These calculated values have been blurred a little, so none is exact

* ferroelectric orthorhombic hafnium dioxide, scandium atom occupying a hafnium lattice site adjacent to a titanium atom occupying a hafnium lattice site: approximate DFT-HSE06 binding energy (positive if they attract) (Sc_Hf(-1) + Ti_Hf(0) → Sc_Hf–Ti_Hf(-1)) 0.26 eV